Approximate values: calculated results with some random noise added.

The interfacial segregation energy relative to bulk GaN obtained with approximate r2SCAN for a substitutional Zn impurity (Al or Ga site) at the Al<sub>0.25</sub>Ga<sub>0.75</sub>N/GaN(0001) interface (2.85×10¹⁴ atoms/cm²) is -0.02 eV.
For Sn_Ge or Sn_Si at the Si<sub>0.5</sub>Ge<sub>0.5</sub>/Ge(001) heterointerface (1.55×10¹⁴ atoms/cm²) (remark: the alloy is an ordered stand-in), the approximate HSE06 interfacial segregation energy relative to bulk Si<sub>0.5</sub>Ge<sub>0.5</sub> is about -0.01 eV.
For interstitial bromine at the interface of Si<sub>0.75</sub>Ge<sub>0.25</sub> grown on (001)-oriented silicon (1.69×10¹⁴ atoms/cm²) (remark: the alloy is an ordered stand-in), the segregation energy from bulk Si expected from approximate r2SCAN is about -0.2 eV.
For the interfacial segregation energy relative to bulk Si<sub>0.75</sub>Ge<sub>0.25</sub> of the Si<sub>0.75</sub>Ge<sub>0.25</sub>/Si(110) heterojunction with Al on an interfacial Ge or Si site (0.6×10¹⁴ atoms/cm²) (remark: the alloy is an ordered stand-in), approximate r2SCAN yields 0.03 eV.
At the approximate r2SCAN level, the segregation energy from bulk Ge for Li as an interstitial at the interface of Ge on Si(110) (1.59×10¹⁴ per cm²) is 0.04 eV.
The approximate HSE06 value of the interfacial segregation energy relative to bulk Si<sub>0.5</sub>Ge<sub>0.5</sub> for the Si<sub>0.5</sub>Ge<sub>0.5</sub>/Si(001) heterojunction with Se on an interfacial Ge or Si site (1.69×10¹⁴ atoms/cm²) (remark: the alloy is an ordered stand-in) is -0.08 eV.
The approximate r2SCAN result for the segregation energy from bulk Si of O as an interstitial at the interface of Si0.75Ge0.25 on Si(001) (0.84×10¹⁴ per cm²) (remark: the alloy is an ordered stand-in; a nearly equal site gives another shift) is -0.1 eV.
Going by approximate HSE06, the interfacial segregation energy relative to bulk Si<sub>0.75</sub>Ge<sub>0.25</sub> for the Si<sub>0.75</sub>Ge<sub>0.25</sub>/Si(001) heterojunction with Zn on an interfacial Ge or Si site (1.69×10¹⁴ atoms/cm²) (remark: the alloy is an ordered stand-in) should be about 0.04 eV.
With approximate HSE06, the interfacial segregation energy relative to bulk GaAs for a substitutional Fe impurity (Al or Ga site) at the Al<sub>0.5</sub>Ga<sub>0.5</sub>As/GaAs(001) interface (1.56×10¹⁴ atoms/cm²) is about 0.0 eV.
Within approximate r2SCAN, the interfacial segregation energy relative to bulk Si<sub>0.5</sub>Ge<sub>0.5</sub> for the Si<sub>0.5</sub>Ge<sub>0.5</sub>/Si(110) heterojunction with Se on an interfacial Ge or Si site (0.6×10¹⁴ atoms/cm²) (remark: the alloy is an ordered stand-in) comes to about -0.01 eV.
In this work, the segregation energy from bulk Si for interstitial lithium at the interface of Si<sub>0.5</sub>Ge<sub>0.5</sub> grown on (111)-oriented silicon (0.65×10¹⁴ atoms/cm²) (remark: the alloy is an ordered stand-in) at the approximate r2SCAN level is about -0.13 eV.
Approximate r2SCAN predicts the interfacial segregation energy relative to bulk In<sub>0.5</sub>Al<sub>0.5</sub>P for bismuth substituted for phosphorus at the interface of In<sub>0.5</sub>Al<sub>0.5</sub>P grown on In<sub>0.5</sub>Ga<sub>0.5</sub>P(001) (1.55×10¹⁴ atoms/cm²) to be about -0.3 eV.
The approximate HSE06 data give the interfacial segregation energy relative to bulk Si<sub>0.5</sub>Ge<sub>0.5</sub> for the Si<sub>0.5</sub>Ge<sub>0.5</sub>/Si(111) heterojunction with Mg on an interfacial Ge or Si site (1.95×10¹⁴ atoms/cm²) (remark: the alloy is an ordered stand-in) as about 0.13 eV.
Density functional theory with approximate HSE06 puts the interfacial segregation energy relative to bulk GaAs for antimony substituted for arsenic at the interface of AlAs grown on GaAs(001) (1.56×10¹⁴ atoms/cm²) at about 0.03 eV.
Question: For Bi in place of As or P at the interface of In0.5Ga0.5P on GaAs(001) (1.56×10¹⁴ per cm²), what is the interfacial segregation energy relative to bulk In<sub>0.5</sub>Ga<sub>0.5</sub>P in approximate HSE06? Answer: about -0.1 eV.
